At the ML-r2SCAN+rVV10 level, cubic SrF₂(110) deposited on wolframite-type InNbO₄(110) (remark: this method failed a lab check) shows a work of separation of 1.00 J/m². According to ML-r2SCAN+rVV10, the (101) surface of BMgO2 [P21/m] (from the bulk band edges) has an ionization energy of 4.30 eV. According to ML-r2SCAN, the Ti host with Mo solute at T = 900 K has a free energy of segregation to grain boundaries of -0.41 eV. According to ML-r2SCAN+rVV10, rock-salt NbN(100) deposited on orthorhombic Ni₂Si(001) (remark: this method failed a lab check) has a work of separation of 2.60 J/m². At the ML-r2SCAN+rVV10 with HSE06 band edges level, trigonal SrMg₂As₂(0001) covered by rhombohedral Pt₂Te₃(0001) (remark: this method failed a lab check) shows an electron barrier of 1.67 eV. According to ML-HSE06, NdCrOSeS [C2/m] (remark: 4f levels left out) has an estimated band gap of 1.31 eV. At the ML-r2SCAN level, ThSn₃W₂O₁₁ [Pc, #7] shows a mean electron effective mass of 2.31 m_e. According to ML-r2SCAN+rVV10, CsAcLaAlCdTe₆ [R3, #146] has a shear modulus of 9.3 GPa.